Within ML-DFT (r2SCAN), tetragonal Pd11Mn4Mg2Y3Li2 (space group #121) is found to have a bulk modulus of 105 GPa.